Estimated by a model fitted to DFT

formula	method	remark	ideal work of separation [J/m2]
I-43d Sc4C3(110) on Pm-3m BaZrO3(110)	surrogate r2SCAN+rVV10	-	1.91
Ir₂Si(010) on top of LuNiSb(110)	surrogate r2SCAN+rVV10	this method failed a lab check: work of separation	3.42
ZrRh₃(111) on top of YCo₅(0001)	surrogate r2SCAN+rVV10	-	4.33
MgB₂(101̄1) on top of NbC(100)	surrogate r2SCAN+rVV10	-	2.11
SnO₂(100) on top of InI(001)	surrogate r2SCAN+rVV10	-	0.57
CaMg₂N₂(0001) on top of OsAl₂(101)	surrogate r2SCAN+rVV10	-	2.04
B₆As(101̄1) on top of LaLuO₃(001)	surrogate r2SCAN+rVV10	-	2.13
LaMg(110) on top of ZrRu(100)	surrogate r2SCAN+rVV10	-	3.99
P6/mmm VB2(10-11) on Fm-3m ThGe(100)	surrogate r2SCAN+rVV10	-	2.19
FeNi(100) on top of ZnSe(110)	surrogate r2SCAN+rVV10	this method failed a lab check: work of separation	1.33
Fm-3m Co2MnSi(111) on Imma Ca3GeO(110)	surrogate r2SCAN+rVV10	this method failed a lab check: work of separation	2.36
I41/amd BaCu2O2(001) on Pnma CsPbBr3(010)	surrogate r2SCAN+rVV10	-	0.93